Estimated by a model fitted to DFT

| formula | space group | case | functional | result |
|---|---|---|---|---|
| zinc-blende ZnSe | F-43m | In on Zn's site next to Na on Zn's site | ML-DFT-HSE06 | binding energy of the complex for EF at the VBM (positive means attraction) 0.39 eV |
| wurtzite ZnO | - | beryllium–phosphorus defect pair (Be_Zn–P_O) | ML-DFT-HSE06 | binding energy of the complex for (Be_Zn–P_O)³⁺ from Be_Zn⁰ + P_O³⁺ (positive means attraction) 1.41 eV |